Surrogate-model predictions

Crystal; Functional; Interfacial work of separation [J m-2]
P-3m1 PdTe2(0001) on P63/mmc Nb2GaC(0001); surrogate r2SCAN+rVV10; 2.9